Machine-learning estimates for possibly hypothetical materials (not first-principles results).

[ML-r2SCAN meta-GGA] Pt₄CuNaKO₁₀ (031) surface (space group P1̄), from the bulk band edges: electron affinity = 4.4 eV
[ML-r2SCAN+rVV10] Cs2Y10Ge2Se5S19 (space group P1): crystal binding energy relative to isolated atoms = 5.2 eV/atom
[ML-r2SCAN meta-GGA] NiAg₂O₄ (space group C2/m): Ranganathan–Ostoja-Starzewski anisotropy index = 6
[ML-r2SCAN+U] ordered Mg₀.₅Cd₀.₅UMn₂O₆ (space group P1̄): magnetisation μ0M = 0.13 T
[ML-r2SCAN meta-GGA] MgLaAg (space group P-62m): density of states at the Fermi level = 1.0 per eV per atom
[ML-r2SCAN meta-GGA] Re₂Zn₅N₈ (space group I4̄m2): peak electromechanical coupling k² of the shear thickness mode = 1 %
[ML-r2SCAN meta-GGA] NiMgK₈ (space group P4/nmm): crystallographic density Dx = 1.4 g/cc
[ML-r2SCAN meta-GGA] Cr₃Mo₂V (space group Cmmm): volume-normalized absorption cross section of a small nanosphere in water (400–700 nm) = 7.3 μm²/μm³
[ML-r2SCAN+rVV10] ZrAs₂Te (space group Pm): crystal binding energy relative to isolated atoms = 4.4 eV/atom
[ML-r2SCAN meta-GGA] CrMgB₄ (space group Pbam): ρλ = 75 ×10⁻¹⁶ Ω m²
[ML-r2SCAN meta-GGA] ZnSbNi₂ (space group R3̄m): unscreened Drude ħω_p = 5.6 eV
[ML-r2SCAN meta-GGA] Nb2MnB2 (space group P4/mbm): θD = 712 K